Estimates from a network trained on simulations for real and hypothetical materials (not first-principles results)

ML-r2SCAN+rVV10 run on film of NbRuSb(110) on NiGe(101) (remark: this method failed a lab check) finished: ideal work of separation = 3.00 J/m2
ML-r2SCAN+rVV10 run on film of Nb(110) on PbTi3O7(001) (remark: this method failed a lab check) finished: ideal work of separation = 2.47 J/m2
ML-r2SCAN+rVV10 run on film of orthorhombic SrZrO3(001) on LaZn5(10-10) (remark: this method failed a lab check) finished: ideal work of separation = 1.63 J/m2
ML-r2SCAN+rVV10 run on film of KCl(100) on tetragonal BaTiO3(100) (remark: this method failed a lab check) finished: ideal work of separation = 0.65 J/m2